Estimated by a model fitted to DFT

NbTe<sub>2</sub> (10-1) on top of LaMg<sub>3</sub> (100) by estimated r2SCAN+rVV10 -> work of separation 1.4 J/m²
Au (111) on top of PtSn<sub>2</sub> (111) by estimated r2SCAN+rVV10 -> work of separation 1.71 J/m²